## cubic Nb-Zn compound NbZn₃ in Pm3̄m
ML-r2SCAN+rVV10 results
compression modulus: 143 GPa

## KAsP2O7 in C2
ML-r2SCAN meta-GGA results
electron band mass: 2.18 m_0

## Sb3AsO6 in R-3m
ML-DD-r2SCANH with spin-orbit coupling results
predicted band-gap energy: 5.05 eV

## amorphous Te65Bi29Al6 oxide
ML-r2SCAN meta-GGA results
remark: a learned potential made the glass
static relative permittivity: 22.3

## hexagonal Co₄PbSiC₂ in P6̄m2
ML-r2SCAN meta-GGA results
compression modulus: 187 GPa

## W3V on amorphous Al2O3
ML-r2SCAN meta-GGA results
remark: a learned potential made the glass; this method failed a lab check
effective work function (EWF): 3.99 eV

## a-Hf-Ba-La-Al-O-N (cation ratio Hf:Ba:La:Al = 33:31:30:6, N/(N+O) = 0.31)
ML-r2SCAN+rVV10 results
remark: a learned potential made the glass
Young's modulus: 70 GPa

## monoclinic ZrO(SeO₄) in C2/c
ML-r2SCAN meta-GGA results
mh*: 2.72 m_0

## Cd (0001) contact to MoSi₂N₄ monolayer
ML-r2SCAN+rVV10 with HSE06 band edges results
remark: this method failed a lab check
electron Schottky barrier: 0.08 eV

## monoclinic Zr-Y compound Zr₅Y₄ in P2₁/c
ML-r2SCAN meta-GGA results
plasma energy ħω_p: 1.91 eV

## cubic thallium mercury oxide Tl₃HgO₄ in Pm3̄m, (111) slab
ML-r2SCAN meta-GGA results
surface energy γ: 0.27 J m-2

## rhombohedral cerium nitride Ce₃N₄ in R3̄m
ML-r2SCAN meta-GGA results
predicted band-gap energy: 1.27 eV

## tetragonal gold indium selenide Au₃InSe₄ in I4̄2m, (211) slab
ML-r2SCAN+D4 results
surface energy γ: 0.29 J m-2

## tetragonal lead chromium plutonium oxide Pb₂CrPu₃O₁₂ in P4₃22
ML-r2SCAN meta-GGA results
mh*: 5.7 m_0

## rhombohedral calcium ruthenium oxide Ca₇Ru₂O₁₂ in R32
ML-r2SCAN meta-GGA results
shear modulus μ: 57 GPa

## monoclinic KC₆HO₄Cl₂·2H₂O in P2₁/c
ML-r2SCAN+rVV10 results
electron band mass: 3.7 m_0

## pseudobrookite-type Ta₃N₅ (011) covered by Cd (0001)
ML-r2SCAN+rVV10 with HSE06 band edges results
electron Schottky barrier: -0.03 eV

## monoclinic Cs₂VBr₅Cl in C2/c
ML-r2SCAN+U+rVV10 results
ΔEf: -1.49 eV per atom

## Sc4Ni3Zn in Pmmm
ML-r2SCAN meta-GGA results
predicted band-gap energy: 0.00 eV

## hexagonal lanthanum praseodymium gadolinium oxide La₃Pr₃Gd₁₀O₂₄ in P6₃22
ML-HSE06, on the structure from r2SCAN results
electronic dielectric constant: 3.86

## trigonal In-Al compound In₇Al₂ in P3̄1m
ML-r2SCAN meta-GGA results
ΔEf: 0.09 eV per atom

## Co on Si(001)
ML-r2SCAN meta-GGA results
interfacial energy σ: 0.72 J m-2

## AlSb (110)/RbBr (110)
ML-r2SCAN+rVV10 results
remark: this method failed a lab check
work of separation per unit area: 0.38 J m-2

## CsKLuReCl4O3 in P-1
ML-r2SCAN+rVV10 results
mh*: 14.3 m_0